# Predictions of a model fitted to DFT for real and hypothetical materials (not calculations)

Within ML-r²SCAN, a-Ti0.57Al0.43Ox (remark: a learned potential made the glass) is found to have a static dielectric constant of 19.

a-Si-La-O-N (cation ratio Si:La = 93:7, N/(N+O) = 0.06) was studied in ML-r²SCAN (remark: a learned potential made the glass), where its static dielectric constant equals 5.1.

Within ML-r²SCAN, amorphous Si75Ca25 oxynitride with 9% N (remark: a learned potential made the glass) is found to have a static dielectric constant of 6.6.

Within ML-r²SCAN, a-Zn0.74Ta0.26Ox (remark: a learned potential made the glass) is found to have a static dielectric constant of 16.

Within ML-r²SCAN, amorphous Zn54Ga26Ta20 oxide (remark: a learned potential made the glass) is found to have a static dielectric constant of 14.

Within ML-r²SCAN, a-La0.35Pb0.32Zr0.26Ge0.07Ox (remark: a learned potential made the glass) is found to have a static dielectric constant of 22.

Within ML-r²SCAN, a-HfSiZrOx (Hf:Si:Zr = 72:22:6) (remark: a learned potential made the glass) is found to have a static dielectric constant of 15.

a-Si-Mg-B-O-N (cation ratio Si:Mg:B = 62:27:11, N/(N+O) = 0.4) was studied in ML-r²SCAN (remark: a learned potential made the glass), where its static dielectric constant equals 7.3.

a-Hf0.68La0.17Si0.15Ox was studied in ML-r²SCAN (remark: a learned potential made the glass), where its static dielectric constant equals 17.

Within ML-r²SCAN, amorphous Hf72Zr19Ti9 oxide (remark: a learned potential made the glass) is found to have a static dielectric constant of 21.

Within ML-r²SCAN, a-Si0.39In0.35Ge0.14Sn0.12Ox (remark: a learned potential made the glass) is found to have a static dielectric constant of 9.

Within ML-r²SCAN, a-In0.58Zn0.28Zr0.14Ox (remark: a learned potential made the glass) is found to have a static dielectric constant of 17.